ML-r2SCAN predicts that Sc₂ZnSnB₃Ir₉ (Pmmm) has a density of electronic states at εF of 0.287 per eV per atom.

ML-r2SCAN gives the Ca-Au-Zn compound CaAu₇Zn₅ (Imm2) a density of electronic states at εF of 0.286 per eV per atom.

ML-r2SCAN predicts that the Nd-Co-In compound NdCoIn (P6̄2m) has a density of electronic states at εF of 0.697 per eV per atom.

ML-r2SCAN gives Hf₂Co₃Si₄ (hafnium cobalt silicide) (Cmce) a density of electronic states at εF of 0.426 per eV per atom.